Estimated by a model fitted to DFT

* P-3m1 Ac2O3(0001) on P-3m1 La2O2S(0001): surrogate r2SCAN+rVV10 interfacial work of separation 2.02 J/m²
* rhombohedral Ni3Se2(10-11) on top of hexagonal Co(0001): surrogate r2SCAN+rVV10 interfacial work of separation 2.25 J/m²
* P63/mmc MoTe2(0001) on Cmcm SnSe(111): surrogate r2SCAN+rVV10 interfacial work of separation 0.33 J/m²
* tetragonal V5Si3(100) on top of orthorhombic Ag2O3(010): surrogate r2SCAN+rVV10 (remark: this method failed a lab check: work of separation) interfacial work of separation 8.21 J/m²